Surrogate-model predictions

| crystal | symmetry | system | functional | remark | donor level (+/0) above E$_v$ [eV] |
|---|---|---|---|---|---|
| bixbyite In$_2$O$_3$ | Ia$\bar{3}$ | Y$_{\mathrm{In}}$-O$_{\mathrm{i}}$ associate | ML-predicted HSE06 | shallow levels aren't counted | 0.97 |